crystal, symmetry, functional, Poisson ratio (ν)
La8GeY3O4, R-3m, ML-r²SCAN+rVV10, 0.29